Estimates, from a fitted model

# ML-estimated volume per atom [Å³]
As10Cr2Fe3Hf20P, 17.92
Rb₂Mo₃SeO₁₃, 15.71
K₀.₇₄Li₀.₂₆VO₃ (C2/c, no. 15), 15.38
HoMg₀.₉Ce₀.₁, 27.7
MgYCuF, 17.24
Sc0.2Lu0.8Fe12, 12.99
CuAg₂C₂O₆, 11.65
Fe₀.₉Hg₀.₁C₆SeCl₂O₃, 19.26
ZrTl₃F₇, 18.67
EuBi₂O₄F (P4/mmm, no. 123), 15.29
Rb₂PtI₄, 44.7
Cs₅K₂B₇O₁₄, 17.02
In0.5Bi0.5F2, 16.17
Rb2V9S11, 18.67
CsAuS₅, 27.3
K2Be3IN5, 16.82
Rb₅Hg₇, 37.0
Hf₀.₀₃La₀.₉₇Si, 25.3
FeNO₂F₄, 12.91
BiGa₂Ru, 19.45
Sr₆Na₂Nb₂P₂O₁₇ (P3̄m1, no. 164), 13.77
ScSi₂Ru₂, 14.96
Cd₃Al₉FeSi₅, 17.24
Li₁₂Co₃C₄, 12.07